Neural-network predictions for known or invented materials (not simulated directly):

ML-hybrid DFT (HSE06) predicts that RbYCl4 [C2/c] has an estimated band gap of 6.15 eV.

ML-r2SCAN with HSE06 band edges predicts that TiCu on H-terminated diamond(001) (remark: this method failed a lab check) has an electron barrier of 4.75 eV.

ML-r2SCAN+rVV10 predicts that Ba3SnTe4 [Pm-3m] has a hole mass of 0.190 m_e.

ML-DFT (r2SCAN) gives Fe2GeTe2S(100) [Imm2] a work function of 4.95 eV.

ML-DFT (r2SCAN) gives Ba5Sr7MgAu4 [Cmcm] a plasma frequency of 1.63 eV.

ML-r2SCAN+rVV10 predicts that a-Nb0.51Ti0.32Ge0.09Si0.08O2.255 (remark: a learned potential made the glass) has a formation energy of -2.88 eV/atom.

ML-DFT (r2SCAN) predicts that the (104) surface of CaYMg30O32 [P4/mmm] has a work function of 2.62 eV.

ML-hybrid DFT (HSE06) gives Na7BaSbTe3 [Immm] an estimated band gap of 1.69 eV.

ML-r2SCAN with HSE06's shift gives a-Al0.46Y0.28Hf0.26O1.63 (remark: a learned potential made the glass; this method failed a lab check) an estimated Tauc gap of 5.78 eV.

ML-DFT (r2SCAN) predicts that Ca3HfNb3N8 [R-3m] has an energy of formation of -1.40 eV/atom.

ML-DFT (r2SCAN) gives Fe48P34W18 amorphous alloy (remark: a learned potential made the glass) a formation energy of -0.10 eV/atom.

ML-DFT (r2SCAN) gives C8H5NOS2 [Pna21] (remark: without LO-TO splitting) a top optical phonon of 3131 cm-1.